A fitted model's guesses (not calculations):

Task: estimate the ML-r²SCAN with HSE06 band edges result for the interface between V2AlC and GaN (000-1) (remark: this method failed a lab check).
Answer: ΦBn 0.40 eV

Q: What does an ML model of a learned potential give for Ge0.45S0.44As0.11 glass?
A: The mass per unit volume is 3.67 g/cm3.

Task: estimate the ML-r2SCAN result for the As_Pa–Pa_As double antisite in As1 Pa1 S3 [Pnma, no. 62] (charge: 0).
Answer: formation energy of a close antisite pair 1.87 eV

Q: What does ML-r²SCAN+rVV10 give for Al0.85Si0.15Ox glass (remark: a learned potential made the glass)?
A: The energy of formation from the elements is -3.17 eV per atom.

Task: estimate the ML-r²SCAN with HSE06's shift result for Te0.69Ba0.16Si0.15 glass (remark: a learned potential made the glass; this method failed a lab check).
Answer: predicted optical band gap (Tauc) 1.16 eV

Q: What does ML-PBEsol give for a (001)-oriented Al6 Ca1 Hf1 Mg1 Pd4 surface [P1, no. 1]?
A: The surface energy γ is 1.25 J m-2.

Q: What does ML-r2SCAN give for Pt1 Si2 Sn1 Sr1 [I4mm, no. 107]?
A: The ωp is 4.83 eV.

Task: estimate the ML-r²SCAN+rVV10 result for Be1 Cu1 O8 Sb4 [Pm, no. 6].
Answer: K0 47.3 GPa

Q: What does ML-r²SCAN and r²SCAN+rVV10 give for LiSnN [P63mc]?
A: The εs is 14.1.

Q: What does ML-r2SCAN give for a (20-1)-oriented B2 Se3 surface [C2/m, no. 12]?
A: The ionization potential is 5.63 eV.

Task: estimate the ML-r2SCAN result for Co8 Ir9 Rh3 Tb4 [P-6c2, no. 188].
Answer: resistivity ρ at 300 K 84 micro-ohm cm

Task: estimate the ML model of a dielectric-dependent hybrid+SOC result for PbZr0.25Sn0.75O3/LaSc0.25In0.75O3 on Sr0.5Pb0.5SnO3(001) (remark: this method failed a lab check).
Answer: valence-band edge of PbZr0.25Sn0.75O3 above that of LaSc0.25In0.75O3 0.50 eV

Q: What does ML-r²SCAN+rVV10 give for Rb3HgBi [P21/m]?
A: The predicted VBM–CBM gap is 0.44 eV.

Q: What does ML-r²SCAN+rVV10 give for a neutral S vacancy defect (v_{S}) in S4 Si1 Zn2 [C2, no. 5] (S-rich)?
A: The defect formation enthalpy ΔHf is 3.01 eV.

Task: estimate the ML-r2SCAN result for the (-111) surface of Y3W(PO4)4 [P1].
Answer: ionization potential 4.77 eV

Task: estimate the ML-r2SCAN result for lithium in aluminum at 400 K.
Answer: ΔG_seg (bulk → GB) -0.24 eV

Task: estimate the ML-HSE06 result for As1 Cd1 P1 Sr2 [Cmc2_1, no. 36].
Answer: predicted VBM–CBM gap 1.42 eV

Task: estimate the ML-r2SCAN result for the (001) surface of Mn3CoCuBIr14 [P4/mmm].
Answer: WF 4.95 eV

Task: estimate the ML-r2SCAN result for Gd2YZn3Cr3S12 [P21/m].
Answer: modulus of elasticity in shear 40.3 GPa

Task: estimate the ML-r²SCAN+rVV10 with HSE06 band edges result for an orthorhombic AlGaN2 (100) [wurtzite (11-20)]/zircon-type HfSiO4 (101) stack.
Answer: valence-band edge of AlGaN2 above that of HfSiO4 1.93 eV

Task: estimate the ML-r2SCAN result for CdAl4As4S [P1].
Answer: ΔEf -0.64 eV per atom

Task: estimate the ML-r²SCAN+rVV10 result for Cs1 Na3 Pu4 Se12 Sn4 [Pc, no. 7].
Answer: lattice contribution to the thermal conductivity at 300 K (directional average, single isotope per element, r2SCAN + BTE) 0.58 W/(m K)

Q: What does ML-r²SCAN+rVV10 give for AgZn2GaTe4 [I-42m] (at 300 K)?
A: The isotopically pure κph is 4.3 W/(m K).

Q: What does ML-HSE06 give for a (210)-oriented K1 Mn1 Se4 surface [Pnma, no. 62] (from the bulk band edges)?
A: The ionization potential is 5.40 eV.